Estimates for ideal, clean interfaces

cubic RuAl(110)/tetragonal AgLaOS(102) interface
functional: surrogate r2SCAN+rVV10
remark: this method failed a lab check: work of separation
interfacial work of separation: 1.6 J/m²

monoclinic Ta₂Te₃(201̄)/cubic LiCl(100) interface
functional: surrogate r2SCAN+rVV10
remark: this method failed a lab check: work of separation
interfacial work of separation: 0.2 J/m²

tetragonal Ta₄N₅(100)/hexagonal LiPd(101̄1) interface
functional: surrogate r2SCAN+rVV10
interfacial work of separation: 2.3 J/m²

tetragonal FeNi(001)/tetragonal Nb₅Si₃(100) interface
functional: surrogate r2SCAN+rVV10
interfacial work of separation: 4.3 J/m²

cubic In₂O₃(100)/cubic Bi₁₂GeO₂₀(100) interface
functional: surrogate r2SCAN+rVV10
interfacial work of separation: 1.3 J/m²

hexagonal Zr(0001)/tetragonal WSi₂(001) interface
functional: surrogate r2SCAN+rVV10
interfacial work of separation: 4.4 J/m²

trigonal TiS₂(0001)/orthorhombic Mg₂SiO₄(100) interface
functional: surrogate r2SCAN+rVV10
interfacial work of separation: 0.5 J/m²

Al(111) coating on Ti₂N(110)
functional: surrogate r2SCAN+rVV10
remark: this method has passed no lab check, and failed one on pairs that react
interfacial work of separation: 3.1 J/m²